Estimated by a model fitted to DFT

P63/mmc VP(10-10) on Pnnm FeAs2(101)
functional: ML-r2SCAN+rVV10
remark: this method failed a lab check: work of separation
work of separation: 2.6 J/m²

Pm-3m NiAl(110) grown on I4/mcm Ta2Ni(110)
functional: ML-r2SCAN+rVV10
work of separation: 4.2 J/m²

Fm-3m LiF(100) grown on F-43m ZnS(100)
functional: ML-r2SCAN+rVV10
work of separation: 0.4 J/m²

P-3m1 Ta2C(0001) grown on Pm-3n W(111)
functional: ML-r2SCAN+rVV10
work of separation: 5.7 J/m²

I41md TaAs(001) grown on Pa-3 FeS2(100)
functional: ML-r2SCAN+rVV10
remark: this method failed a lab check: work of separation
work of separation: 3.2 J/m²

Ag(111)/NbB(010)
functional: ML-r2SCAN+rVV10
remark: this method has passed no lab check, and failed one on pairs that react
work of separation: 2.8 J/m²

Im-3m Ir3Ge7(100) grown on Pm-3m Ti3InN(100)
functional: ML-r2SCAN+rVV10
work of separation: 3.1 J/m²

Pnma TiB(001) grown on I4/mcm Ir3Si(110)
functional: ML-r2SCAN+rVV10
work of separation: 5.9 J/m²